{"formula": "sodium (110)/Mo-terminated molybdenum diboride (0001) stack", "xc": "ML-r²SCAN+rVV10", "remark": "this method failed a lab check", "equilibrium wetting angle θeq [deg]": 0}
{"formula": "osmium (0001)/Ti-terminated Ti₂AlN (0001) stack", "xc": "ML-r²SCAN+rVV10", "remark": "this method failed a lab check", "equilibrium wetting angle θeq [deg]": 40}